Estimates, from a fitted model

For each compound: ML-estimated thermal conductivity [W/(cm K)]; ML-estimated melting point [K]
KCuSb is 0.0487 907
ZrNiBi is 0.122 1560
NaBiTe1.98Se0.02 is 0.0060 992
NaZn3.96Be0.04As3 is 0.0171 1132
C0.6B0.4 is 0.464 1936
PrNi4Sn12 (space group Im-3, no. 204) is 0.163 1069
V0.97Sb1.84Bi0.16 (space group I4/mcm) is 0.0277 1215
Te3SeN8 is 0.0306 539
Na6S2O7 is 0.0217 972
BaSrZnSb2 is 0.0096 1337
Cd0.83Fe0.17I2 is 0.0067 707
Ce3InN0.6825Rb0.2275O0.05 is 0.0108 1407
Ca0.4Sr0.6Co0.369Ni1.571As2 is 0.142 1336
AlO5SrV is 0.0304 1565
MgP4I10O6 is 0.0120 519
Ba2PdSe4 (space group Pbam) is 0.0095 1266